Task: estimate the ML-DFT-PBEsol result for the (100) surface plane of lanthanum thulium silicide (La<sub>2</sub>Tm<sub>3</sub>Si<sub>2</sub>) in C2/c.
Answer: work function 2.82 eV

Task: estimate the ML-DFT (r2SCAN) result for the (100) surface plane of Co-Tb-Al compound Co<sub>2</sub>TbAl in Fm-3m.
Answer: work function 3.57 eV

Q: What does ML-DFT (LDA) give for the (001) surface plane of aluminum silicide (Al<sub>3</sub>Si<sub>4</sub>) in I4/mmm?
A: The work function is 4.65 eV.

Q: What does ML-DFT (r2SCAN) give for the (100) surface of Ca2HoTm3 in P21/c?
A: The work function is 2.83 eV.